ML-r²SCAN+rVV10 predicts that Os(0001) on NbSi2(0001) (C40 structure) (remark: this method failed a lab check) has a W$_{sep}$ of 5.35 J/m².
ML-r²SCAN+rVV10 gives a calcium (111) coating on scheelite-structured lead tungstate (101) (remark: this method failed a lab check) a W$_{sep}$ of 1.65 J/m².
ML-r²SCAN+rVV10 gives a cobalt aluminide (110) coating on FeSi-structured cobalt monosilicide (110) (remark: this method failed a lab check) a W$_{sep}$ of 3.47 J/m².
ML-r²SCAN+rVV10 gives Zr(0001) on Al-ended Ti3AlC2(0001) (312 MAX structure) (remark: this method failed a lab check) a W$_{sep}$ of 3.50 J/m².
ML-r²SCAN+rVV10 predicts that Ca(111) on Sr-ended SrHfO3(101) (orthorhombic perovskite structure) (remark: this method failed a lab check) has a W$_{sep}$ of 0.98 J/m².
ML-r²SCAN+rVV10 gives a lithium (110) coating on CuAl2-structured dinickel boride (101) (remark: this method failed a lab check) a W$_{sep}$ of 2.68 J/m².
ML-r²SCAN+rVV10 predicts that an aluminum (001) coating on Ti-terminated tetragonal perovskite-structured lead titanate (100) (remark: this method failed a lab check) has a W$_{sep}$ of 1.34 J/m².
ML-r²SCAN+rVV10 gives CoAl(110) on O-ended PtCoO2(0001) (delafossite structure) (remark: this method failed a lab check) a W$_{sep}$ of 3.52 J/m².